Estimates from a network trained on simulations (not first-principles results):

ML-HSE06 hybrid DFT gives a silicon substitutional on aluminum in AlGa₇Sb₈ (space group F4̄3m) (remark: further charges may be stable) a donor level (+/0) above Ev of 0.96 eV.

ML-r2SCAN meta-GGA gives Au₆Ag₂In₈LaCa₃ (space group P1) a shear modulus of elasticity of 22.6 GPa.

ML-rev-vdW-DF2 predicts that protactinium(V) oxide (space group C2/c) has an estimated band gap Eg of 2.71 eV.

ML-r2SCAN+rVV10 predicts that CaZnAg₂Te₄ (space group Pmn2₁) has a Drude plasma frequency of 2.27 eV.

ML-r2SCAN with HSE06's shift predicts that melt-quenched amorphous Si₀.₈₂Al₀.₁₈O₁.₃₈₉N₀.₃₄₇ (remark: a learned potential made the glass; this method failed a lab check) has an estimated E_Tauc of 5.92 eV.

ML-r2SCAN meta-GGA gives Ni₁₇Ti₆Ge₄Si₃ (space group I4/mmm) a shear modulus of elasticity of 93 GPa.

ML-r2SCAN meta-GGA gives Ba3Ga2Sn3Sb2O17 (space group P-1) an effective mass of holes of 6.1 m_0.

ML-r2SCAN+rVV10 gives TaLiTeO₆ (space group R3) a formation energy from the elements of -2.15 eV atom⁻¹.

ML-r2SCAN+U gives Si4FeAlO6 (space group Pm-3m) a me* of 1.57 m_0.

ML-r2SCAN meta-GGA gives rubidium beryllium phosphate (space group Pna2₁) a shear modulus of elasticity of 38.8 GPa.

ML-r2SCAN meta-GGA gives ZnMgS₂ (space group Pmn2₁) (at 300 K) a lattice contribution to thermal conductivity in the isotopically pure limit of 15.5 W m-1 K-1.

ML-r2SCAN meta-GGA predicts that Al₂₄MnCr (space group C2/m) has an estimated band gap Eg of 0.00 eV.